Approximate values from a learned model for real and hypothetical materials (not calculations):

Pnma LaAsTe (001)/P2$_1$/m V$_2$O$_5$ (001) stack | ML-r2SCAN+rVV10 (remark: this method failed a lab check) | work of separation: 1.4 J/m²
R3m MoS2(0001) on Pnma CaTiO3(100) | ML-r2SCAN+rVV10 (remark: this method failed a lab check) | work of separation: 0.3 J/m²
F$\bar{4}$3m CuI (100)/P4mm PbTiO$_3$ (100) stack | ML-r2SCAN+rVV10 (remark: this method failed a lab check) | work of separation: 0.5 J/m²
P-3m1 MgBr2(0001) on Fm-3m Rb2PtCl6(111) | ML-r2SCAN+rVV10 (remark: this method failed a lab check) | work of separation: 0.2 J/m²
R$\bar{3}$m CuAlO$_2$ (01$\bar{1}$2)/Fm$\bar{3}$m BaF$_2$ (111) stack | ML-r2SCAN+rVV10 (remark: this method failed a lab check) | work of separation: 0.8 J/m²
Fd$\bar{3}$m LaRh$_2$ (100)/I$\bar{4}$ Cu$_2$ZnSnS$_4$ (100) stack | ML-r2SCAN+rVV10 (remark: this method failed a lab check) | work of separation: 2.8 J/m²
F-43m AlSb(100) on Cmc21 Cs2Se3(010) | ML-r2SCAN+rVV10 (remark: this method failed a lab check) | work of separation: 0.6 J/m²
Pnnm OsAs$_2$ (010)/Pnnm FeAs$_2$ (010) stack | ML-r2SCAN+rVV10 (remark: this method failed a lab check) | work of separation: 1.9 J/m²
P4$_1$2$_1$2 SiO$_2$ (100)/Pm$\bar{3}$m KZnF$_3$ (110) stack | ML-r2SCAN+rVV10 (remark: this method failed a lab check) | work of separation: 2.3 J/m²
F$\bar{4}$3m BAs (110)/Fm$\bar{3}$m Rb$_2$Te (111) stack | ML-r2SCAN+rVV10 (remark: this method failed a lab check) | work of separation: 0.3 J/m²
P6$_3$/mmc Na$_3$As (0001)/F$\bar{4}$3m GaSb (110) stack | ML-r2SCAN+rVV10 (remark: this method failed a lab check) | work of separation: 0.5 J/m²
P6$_3$/mmc Ti (0001)/F$\bar{4}$3m GaP (110) stack | ML-r2SCAN+rVV10 (remark: this method failed a lab check) | work of separation: 3.1 J/m²
Fm$\bar{3}$m Co$_2$MnAl (100)/I4$_1$/a SrMoO$_4$ (001) stack | ML-r2SCAN+rVV10 (remark: this method failed a lab check) | work of separation: 1.4 J/m²
Pmmn Cu$_3$Al (021)/Fm$\bar{3}$m TaN (100) stack | ML-r2SCAN+rVV10 (remark: this method failed a lab check) | work of separation: 2.1 J/m²
P4/mmm FePt (101)/P$\bar{3}$m1 BaMg$_2$Bi$_2$ (10$\bar{1}$1) stack, coincidence cell 4 | ML-r2SCAN+rVV10 (remark: this method failed a lab check) | work of separation: 1.5 J/m²
P$\bar{3}$m1 CaCd$_2$P$_2$ (0001)/Fm$\bar{3}$m Rh$_2$P (111) stack | ML-r2SCAN+rVV10 (remark: this method failed a lab check) | work of separation: 1.9 J/m²